Estimates, from a fitted model

Table. ML-estimated band gap [eV].
RbLiTe 3.01
Sb2ZnGe 0.54
NaIn0.95Ga0.05S2 2.76
BaGe2O5 [C2/c] 4.42
HoFeB5O10 3.47
CdSi2 0.90
RbNaZrSe3 1.80
cubic Cs3BiS3 [P213] 2.41
BaN2Ti 1.64
BaGa1.95In0.05Se4 2.99
Li3Cr2Nb3C3N12 1.91
Ba3FeSe3.4Te0.6Cl 1.26
rhombohedral Li2AuI5 [R-3m] 1.29
Bi1.06As0.94S3 1.47
Ca3SmS6Pd 1.47
DyYO3 5.65
Tm2S2(CN2) 3.33
NiOs2I10 1.12
monoclinic SiHg2S2Se2 [P21/m] 2.13
Ca2LaPO6 6.27
BaZnTeO5 3.47
Ba0.94Sr0.06O 4.21
Li2In0.6Al1.4SiS6 3.96
K3Ta1.92Nb0.08AsS11 2.15
RbSrTaSe4 2.20
Cd3Sb0.91P1.09 0.25
GaP0.9Sb0.1 1.95
Ge0.69Pb0.31Se 0.90
C5N5.94O0.06 3.33
Si0.6Ge0.4Te 1.02
SmAl2BAs2O11 5.49
YbZnO 0.89